Estimates, from a fitted model

ML-estimated band gap [electron-volts]:
Sr11Mo3Pt3O26 | 2.0
Rb3Y3Mo8O30 | 3.4
BaTcH9 | 3.4
O8RbScTe3 | 3.8
K2OsI6 | 1.3
AgF0.1Cl0.9 | 3.1
SrVO2(AsO4) | 2.7
Rb2MnSnTe4 | 1.1
Ag2IrTeO6 (R3, #146) | 1.1
Rb2SnHgTe3.96Se0.04 | 1.1
ZnW0.79Mo0.21O4 (P2/c, #13) | 3.4
HoScS3 (Pnma, #62) | 2.2
EuYTlS3 (Pnma, #62) | 1.8
Sm0.3Nd0.7H18I3O9 (Pmmn, #59) | 4.0
Zr0.07Ni0.93Se3 | 0.63
ScNiO3 | 0.68